| Formula | Space group | Case | Functional | Ionization energy [eV] |
|---|---|---|---|---|
| cobalt(II) arsenate(100) | No. 2 | from the bulk band edges | ML-HSE | 7.8 |